MgTiO3 (space group R-3, #148), O-site F / ML-r2SCAN with HSE06 band edges (remark: further charges may be stable) / (-/0) charge transition level above the VBM: 4.75 eV
a-Hf–Zr–Ba–O (27.2 at.% Hf, 3.8 at.% Zr, 3.4 at.% Ba and 65.5 at.% O) / ML-r2SCAN+rVV10 (remark: a learned potential made the glass) / formation energy E_f: -3.71 eV atom⁻¹
Er2In4Ag2Au2S11 (space group Pma2, #28), In-site Mg / ML-hybrid DFT (HSE06) (remark: further charges may be stable; 4f levels left out) / (0/+) charge transition level above the VBM: 0.08 eV
CuBS2 (space group I-42d, #122), S-site N / ML-r2SCAN with HSE06 band edges (remark: further charges may be stable) / (-/0) charge transition level above the VBM: 0.37 eV
SrTiTc2O10 (space group Pc, #7) / ML-hybrid DFT (HSE06) / ion-clamped dielectric constant: 3.71
ClAg3Zn2(10-11) (space group P6/mmm, #191) / ML-r2SCAN+rVV10 / work function Φ: 4.47 eV
Ca4CrSc2 (space group R-3m, #166) / ML-r2SCAN, quasi-harmonic to first order / αV/3 at 300 K (r2SCAN): 16.7 10⁻⁶/K
Tb3HfS6 (space group P21/m), Tb and Hf on each other's sites, charge: 0 / ML-DFT (r2SCAN) / site-exchange energy for two neighboring atoms: 0.36 eV
CdLaBa2P2 (space group P-3m1, #164) / ML-DFT (r2SCAN) / shear modulus: 15.4 GPa
Pb (110)/BiOCl monolayer / ML-r2SCAN+rVV10 / work of separation without relaxation: 0.28 J m-2
Ba2ZnAs2 (space group Cmc21, #36), interstitial Pd atom / ML-r2SCAN+rVV10 with HSE06 band edges (remark: further charges may be stable) / (0/+) charge transition level above the VBM: 0.30 eV
a-AsSbTe (atomic ratio As:Sb:Te = 9:10:81) / ML-r2SCAN+rVV10 (remark: a learned potential made the glass) / ρ: 5.74 g cm⁻³
Ti4C2SCl (space group R-3m) / ML-DFT (r2SCAN) / shear modulus: 81 GPa
Ho2Au2In(201) (space group P4/mbm, #127) / an ML model of the study of adsorption in HSE06 (starting from r2SCAN's structures) / adsorption energy E_ads of N at the HSE06 level: -0.75 eV
CdSe (110) [F-43m]/Ge2As2Te5 (0001) [P-3m1] interface / ML-r2SCAN+rVV10 (remark: this method failed a lab check) / interface separation energy: 0.28 J m-2
a-InSiTe (atomic ratio In:Si:Te = 19:36:45) / ML-r2SCAN+rVV10 (remark: a learned potential made the glass) / elastic modulus: 30.2 GPa
Ba4Sr2Au (space group C2/m) / ML-DFT (r2SCAN) / formation enthalpy: -0.24 eV atom⁻¹
Y3Hf2WFe6 (space group P-3m1, #164) / ML-DFT (r2SCAN) / electrical resistivity at 300 K: 45.9 μΩ-cm
film of ZnSe2 (110) [Pa-3] on BaTiO3 (100) [P4mm] / ML-r2SCAN+rVV10 with HSE06 band edges / valence-band offset (ZnSe2 minus BaTiO3): 2.00 eV
a-Si–Nb–O–N (34.2 at.% Si, 5.1 at.% Nb, 20 at.% O and 40.7 at.% N) / ML-r2SCAN+rVV10 (remark: a learned potential made the glass) / formation energy E_f: -1.62 eV atom⁻¹
Zr2Ti3Co4 (space group P4/nmm, #129) / ML-PBEsol with spin–orbit coupling / electrical resistivity at 300 K: 53 μΩ-cm
Ta3Pt on amorphous SiO2 / ML-DFT (r2SCAN) (remark: a learned potential made the glass; this method failed a lab check) / eWF: 4.15 eV
WTi amorphous alloy (atomic ratio W:Ti = 79:21) / ML-DFT (r2SCAN) (remark: a learned potential made the glass; the modulus is about 15% above a fully relaxed glass's) / elastic modulus: 191 GPa
VCoSn(110) (space group F-43m, #216), from the bulk band edges / ML-hybrid DFT (HSE06) / ionisation energy: 5.03 eV